| Crystal | Symmetry | Method | Bulk modulus B [GPa] |
|---|---|---|---|
| Na2NH | Pnma | ML-DFT (r2SCAN) | 29 |
| CaSc(BO3)2 | R-3 | ML-DFT (r2SCAN) | 115 |